HgCd2Se3 [Imm2] / ML-r2SCAN / predicted direct gap Eg^dir: 0.39 eV
C16H26N2S2 [No. 2] / ML-HSE06 / predicted direct gap Eg^dir: 4.25 eV
Mn3BaS4 [No. 28] / ML-r2SCAN / predicted direct gap Eg^dir: 1.89 eV
Y2PbF8 [No. 12] / ML-HSE06 / predicted direct gap Eg^dir: 7.35 eV
Ra3BaS2O6 [No. 164] / ML-HSE06 / predicted direct gap Eg^dir: 3.84 eV
C2F10N2Br2 [No. 12] / ML-r2SCAN+rVV10 / predicted direct gap Eg^dir: 2.73 eV
NbSbO5 [No. 62] / ML-r2SCAN+U+rVV10 / predicted direct gap Eg^dir: 2.95 eV
BeCd2MgS4 [No. 82] / ML-r2SCAN+rVV10 / predicted direct gap Eg^dir: 2.72 eV
CeNaTlBr6 [No. 163] / ML-r2SCAN+rVV10 / predicted direct gap Eg^dir: 0.83 eV
AgSb3O6 [P21/c] / ML-HSE06 / predicted direct gap Eg^dir: 3.03 eV
ScMgAgCl6 [No. 163] / ML-HSE06 / predicted direct gap Eg^dir: 4.35 eV
CrTe2O10P2 [No. 1] / ML-HSE06 / predicted direct gap Eg^dir: 2.27 eV
SO2F2 [No. 43] / ML-HSE06 / predicted direct gap Eg^dir: 8.50 eV
SnBi2HfO6 [No. 146] / ML-r2SCAN+U / predicted direct gap Eg^dir: 2.59 eV
BiCaO5Sb [No. 2] / ML-r2SCAN / predicted direct gap Eg^dir: 3.26 eV
AuYN3 [No. 33] / ML-HSE06 / predicted direct gap Eg^dir: 0.91 eV
Ga4HfLa2GeO11 [No. 6] / ML-HSE06 / predicted direct gap Eg^dir: 3.67 eV
Cs4CaF6 [R-3c] / ML-HSE06 / predicted direct gap Eg^dir: 7.77 eV
SnTl3Cs2OF11 [No. 63] / ML-HSE06 / predicted direct gap Eg^dir: 3.07 eV
SnCs3H7 [No. 8] / ML-HSE06 / predicted direct gap Eg^dir: 3.73 eV
Mg2Li3P5O16 [No. 13] / ML-HSE06 / predicted direct gap Eg^dir: 7.68 eV
LiCrGa2O6H2 [No. 15] / ML-r2SCAN+U / predicted direct gap Eg^dir: 3.30 eV
Cu3Zn3ScKF16 [No. 63] / ML-HSE06 / predicted direct gap Eg^dir: 4.83 eV
YBO2S [No. 2] / ML-HSE06 / predicted direct gap Eg^dir: 4.33 eV